Estimates, from a fitted model

For each compound: ML-estimated linear thermal expansion coefficient [×10⁻⁶ K⁻¹]; ML-estimated highest optical mode frequency [cm^-1]; ML-estimated thermal conductivity k [W/(m K)]
TaInBr8 is 30, 285, 0.60
TiGe is 11, 335, 7.8
SrLi<sub>6</sub>Se<sub>4</sub> is 23, 367, 3.08
Er<sub>0.96</sub>Ce<sub>0.04</sub> is 11, 137, 8.8
Cu3Sr(PbO4)2 is 11, 625, 1.73
tetragonal TmP<sub>0.9</sub>As<sub>0.1</sub>O<sub>4</sub> (I4<sub>1</sub>/amd, #141) is 6.0, 1074, 7.5